Machine-learning estimates, not calculations

Fm3̄m SrSe(100)/Fm3̄m KCl(100) junction / ML-estimated r2SCAN+rVV10 / ideal work of separation (W_sep): 0.62 J/m²
RhSi(110) with an Al(111) overlayer / ML-estimated r2SCAN+rVV10 (remark: this method has passed no lab check, and failed one on pairs that react) / separation work: 2.26 J/m²